Surrogate-model predictions for materials that may not exist

With ML-r2SCAN meta-GGA, we obtain for the (101) surface of Hf20C3N16O (space group I4/m) an E_surf of 2.07 J/m2.
With ML-r2SCAN meta-GGA, we obtain for the (011) surface of FeIr3Ge4 (space group Pm) an E_surf of 1.47 J/m2.
With ML-r2SCAN meta-GGA, we obtain for a (0 0 1)-oriented Ba2Y3GaSi2O12 surface (space group I41/acd) an E_surf of 1.36 J/m2.
Calculations on a (0 1 -1)-oriented Hf2VN4 surface (space group P-1) with ML-r2SCAN meta-GGA yield an E_surf of 1.28 J/m2.
With ML-r²SCAN+rVV10, we obtain for the (116) surface of Ca6Bi3O2 (space group I4/mmm) an E_surf of 0.70 J/m2.
With ML-r2SCAN meta-GGA, we obtain for a (1 0 0)-oriented TaReSi4 surface (space group P4/mmm) an E_surf of 2.37 J/m2.
Calculations on the (11-20) surface of MgAlSbS (space group R3m) with ML-r²SCAN+rVV10 yield an E_surf of 0.64 J/m2.
With ML-r2SCAN meta-GGA, we obtain for a (0 0 1)-oriented Fe7As3O18 surface (space group P1) an E_surf of 0.69 J/m2.
With ML-r2SCAN meta-GGA, we obtain for the (001) surface of Hf2TiPd (space group P4/mmm) an E_surf of 1.73 J/m2.
Calculations on a (0001)-oriented In3Se2 surface (space group R-3m) with ML-r2SCAN meta-GGA yield an E_surf of 0.21 J/m2.
Calculations on a (11-21)-oriented alpha-In(IO3)3 surface with ML-r2SCAN meta-GGA yield an E_surf of 0.51 J/m2.
Calculations on a (2 1 0)-oriented Nd2CoSi2 surface (space group P4/mbm) with ML-r2SCAN meta-GGA yield an E_surf of 1.27 J/m2.
Calculations on a (10-10)-oriented TbYCo2C2 surface (space group R3) with ML-r2SCAN meta-GGA yield an E_surf of 1.91 J/m2.
With ML-r2SCAN meta-GGA, we obtain for the (211) surface of Cu2Zn (space group Fm-3m) an E_surf of 1.47 J/m2.
Calculations on a (0001)-oriented KTa9InSe3I9Br16 surface (space group P3m1) with ML-r2SCAN meta-GGA yield an E_surf of 0.04 J/m2.
With ML-r2SCAN meta-GGA, we obtain for a (0 0 1)-oriented Co14Zn surface (space group P42/mnm) an E_surf of 2.06 J/m2.